## amorphous Nb18Ag20S38Te24
ML-r2SCAN+rVV10 results
remark: a learned potential made the glass
per-atom formation energy: -0.30 eV per atom

## amorphous Ta57Cu36Zr7 oxide
ML-r2SCAN+rVV10 results
remark: a learned potential made the glass
per-atom formation energy: -2.67 eV per atom

## amorphous Si61H34N5 at 1.981 g/cm³
ML-r2SCAN+rVV10 results
remark: a learned potential made the glass
per-atom formation energy: 0.10 eV per atom

## amorphous Ga28Zr12Ti45Se15
ML-r2SCAN+rVV10 results
remark: a learned potential made the glass
per-atom formation energy: -0.57 eV per atom

## amorphous Fe73Si16B11
ML-DFT (r2SCAN) results
remark: a learned potential made the glass
per-atom formation energy: -0.04 eV per atom

## melt-quenched amorphous 45.8SiO2-28.1ZnO-21.9WO3-4.2In2O3 (mol%)
ML-r2SCAN+rVV10 results
remark: a learned potential made the glass
per-atom formation energy: -2.40 eV per atom

## melt-quenched amorphous 78.3Ta2O5-10.4Al2O3-11.3SiO2 (mol%)
ML-r2SCAN+rVV10 results
remark: a learned potential made the glass
per-atom formation energy: -3.04 eV per atom

## amorphous Si56Zr33Hf11 oxide
ML-r2SCAN+rVV10 results
remark: a learned potential made the glass
per-atom formation energy: -3.24 eV per atom